Learned estimates of DFT results for real and hypothetical materials (not first-principles results):

At the ML-r2SCAN+rVV10 level, O<sub>32</sub>Ti<sub>13</sub>W<sub>2</sub> [C2, #5] shows a conduction-band effective mass of 2.2 m_e. At the ML-r²SCAN level, BaF<sub>5</sub>Ga [C2/c, #15] shows a conduction-band effective mass of 0.6 m_e.